Estimates, from a fitted model

# ML-estimated formation energy [eV/atom]; ML-estimated mean atomic volume [Å³]; ML-estimated bulk modulus K [GPa]
Na2PdBr4: -1.3 28.9 15
NbI4: -0.53 36.5 16
NiSn2 (I4/mmm): -0.23 19.55 90
Ca3ZrRu2O9 (P6_3/mmc): -2.6 11.91 170
Nd2MnN3: -1.4 14.06 150
MoCl6: -0.9 25.9 11
ZrNi12: -0.18 11.62 190
TiInIr2: -0.62 15.46 230
Ba3DyRhO6: -2.8 16.05 110
Be3As2: -0.28 14.31 80
FAl1.73Cu0.27: -1.6 14.20 80
Na3MoN3: -0.47 15.25 50
Sr3N2: -0.70 22.8 61
VGaO4: -2.3 11.91 110
KGaTe2: -0.8 32.2 20
MoB3: -0.34 8.90 260
V3Te2: -0.40 18.91 58
PCl5: -0.75 28.0 7.5
YbIO (R-3m): -2.8 23.2 42
Co3N: 0.03 9.86 210
NaEr: 0.09 34.4 20
GaH3: 0.17 13.24 9
Co(HO)3: -1.1 7.50 63
K6Zn4C6O19: -1.9 12.88 47
Sn3O (Pm-3m): -0.57 22.5 58
HgICl: -0.53 34.1 13
Ho3AlNi3: -0.51 19.04 90
Rb2I4O15: -0.53 16.56 27
Nb2TeO8: -2.2 12.54 110
RhSbNi2 (Fm-3m): -0.32 13.36 190
Sb3Os: -0.19 23.7 110
As0.23Si0.77: -0.07 20.4 64